Estimated by a model fitted to DFT

a film of ScB12 (111) on NiSb (0001) was studied in ML-predicted r²SCAN+rVV10, where its work of separation (WoS) equals 4.12 J/m^2.

Pnma Cr3C(010) on Pnma Cs2S(101) was studied in ML-predicted r²SCAN+rVV10 (remark: this method failed a lab check: work of separation), where its work of separation (WoS) equals 1 J/m^2.

Within ML-predicted r²SCAN+rVV10, a film of FePt (100) on CuS (0001) is found to have a work of separation (WoS) of 3.18 J/m^2.

Within ML-predicted r²SCAN+rVV10, a film of Ru5Si3 (010) on HoS (100) is found to have a work of separation (WoS) of 2.46 J/m^2.

a film of In (110) on NaMgAs (001) was studied in ML-predicted r²SCAN+rVV10 (remark: this method failed a lab check: work of separation), where its work of separation (WoS) equals 0.51 J/m^2.

Within ML-predicted r²SCAN+rVV10, a film of TaSb2 (20-1) on W2B (101) is found to have a work of separation (WoS) of 2.81 J/m^2.

Im-3m Cr(100) on Pnma SrSnO3(010) was studied in ML-predicted r²SCAN+rVV10 (remark: this method failed a lab check: work of separation), where its work of separation (WoS) equals 2.72 J/m^2.

Fm-3m NaBr(100) on P4/nmm NdOBr(001) was studied in ML-predicted r²SCAN+rVV10, where its work of separation (WoS) equals 0.33 J/m^2.

a film of PtIn2 (111) on Cd (10-11) was studied in ML-predicted r²SCAN+rVV10, where its work of separation (WoS) equals 1.42 J/m^2.

Within ML-predicted r²SCAN+rVV10, a film of ErMg (110) on cubic CdSe (110) (remark: this method failed a lab check: work of separation) is found to have a work of separation (WoS) of 1.84 J/m^2.

a film of Nb (110) on PtIn2 (110) was studied in ML-predicted r²SCAN+rVV10, where its work of separation (WoS) equals 3.4 J/m^2.

P6222 NbGe2(10-10) on I-42d CuInS2(101) was studied in ML-predicted r²SCAN+rVV10 (remark: this method failed a lab check: work of separation), where its work of separation (WoS) equals 1.51 J/m^2.

a film of InTe (110) on Ta2B (101) was studied in ML-predicted r²SCAN+rVV10, where its work of separation (WoS) equals 2.31 J/m^2.

Within ML-predicted r²SCAN+rVV10, a film of TaAs2 (10-1) on Ag (100) is found to have a work of separation (WoS) of 1.55 J/m^2.

P63/mmc Pt2Si3(0001) on Fm-3m Pb(110) was studied in ML-predicted r²SCAN+rVV10, where its work of separation (WoS) equals 1.58 J/m^2.

Pnma Cr3C(010) on I-42d CuAlSe2(101) was studied in ML-predicted r²SCAN+rVV10 (remark: this method failed a lab check: work of separation), where its work of separation (WoS) equals 2.97 J/m^2.

a film of HfN (100) on CaO (100) was studied in ML-predicted r²SCAN+rVV10 (remark: this method failed a lab check: work of separation), where its work of separation (WoS) equals 0.7 J/m^2.

Within ML-predicted r²SCAN+rVV10, I4/mcm Mo5Si3(100) on R-3c Ga2O3(10-11) (remark: this method failed a lab check: work of separation) is found to have a work of separation (WoS) of 3.04 J/m^2.

I4/mmm Bi2O2Se(112) on R-3m LiCoO2(10-14) was studied in ML-predicted r²SCAN+rVV10, where its work of separation (WoS) equals 0.81 J/m^2.

a film of YSb (100) on LaCd (100) was studied in ML-predicted r²SCAN+rVV10, where its work of separation (WoS) equals 1.4 J/m^2.

Within ML-predicted r²SCAN+rVV10, a film of Co2FeGa (100) on NbIr (110) is found to have a work of separation (WoS) of 5.56 J/m^2.

Pm-3m Pd3Sn(100) on I41/amd Mo2N(001) was studied in ML-predicted r²SCAN+rVV10, where its work of separation (WoS) equals 3.45 J/m^2.

Within ML-predicted r²SCAN+rVV10, a film of CuNbO3 (021) on BaMg2P2 (10-11) is found to have a work of separation (WoS) of 1.21 J/m^2.

Within ML-predicted r²SCAN+rVV10, a film of CrB4 (101) on Nb3Te (100) is found to have a work of separation (WoS) of 4.29 J/m^2.